Estimated by a model fitted to DFT

{"formula": "cubic ZrIr3(111)/hexagonal MgB2(0001) interface", "xc": "ML-predicted r2SCAN+rVV10", "separation work [J m⁻²]": 5.32}
{"formula": "orthorhombic Ir2Si(001)/hexagonal Be(0001) interface", "xc": "ML-predicted r2SCAN+rVV10", "separation work [J m⁻²]": 3.79}